Estimates, from a fitted model

Columns: ML-estimated band gap energy [eV]; ML-estimated formation enthalpy [eV/atom]; ML-estimated volume per atom [Å³ per atom]; ML-estimated low-frequency dielectric constant; ML-estimated thermal conductivity [W/(cm K)]
Pm-3m La0.9Ba0.1FeO2.833: 2.32 -2.83 12.35 32 0.050
Cd4NaSb3: 0.33 -0.18 28.3 26 0.0097
R-3m CaCoInO4: 2.12 -2.12 11.47 14 0.0427
Sr2Sm2Cu2TeO10: 2.10 -2.49 13.11 16 0.0213
Pb2Cu(GaO3)2: 2.17 -1.58 14.34 18 0.0245
CsEr2Br5: 1.26 -2.03 33.3 7.6 0.0054
P-1 Li0.24Na3.76GeO4: 4.46 -2.02 13.41 7.3 0.0217
CaZnSiSe4: 3.08 -1.13 24.8 11 0.0115
Cd0.1496Fe2.8424O4: 1.80 -1.67 10.50 21 0.067
Zn0.03Co0.97Cr2O4: 2.82 -2.13 10.32 11 0.086
K2PtO3: 1.39 -1.26 15.51 8 0.0356
Bi3Ge2ClO11: 3.52 -1.25 15.15 24 0.0116
Li0.3Na0.7SbO2: 3.04 -1.71 15.67 10 0.0165
Sc0.0186Fe0.9114O: 1.02 -1.50 10.09 23 0.051
K2Sn2S5: 2.27 -0.90 26.9 11 0.0125
H12La2O23Sr4Te5: 4.15 -1.83 13.28 10 0.0090
Ce0.95Fe0.05YbO3: 3.41 -3.73 14.40 23 0.0299
La2Co2Te2O3: 1.24 -2.08 18.48 21 0.0254
Y0.4Tl0.6SeBO2: 2.38 -2.02 18.64 11 0.0182
Mn0.8Zn0.2SO4: 5.74 -1.82 12.29 7.7 0.0229
Cd0.2465Hg0.7395Te0.755Sb0.259: 0.53 -0.18 30.5 29 0.00405
I41/amd EuV2BiSe8: 0.56 -0.82 25.2 21 0.0082
Ga1.22Cu0.78Se2.8: 1.47 -0.59 22.7 11 0.0297
Ba9Li6Ta2Ga6O26: 4.57 -2.78 13.99 15 0.0179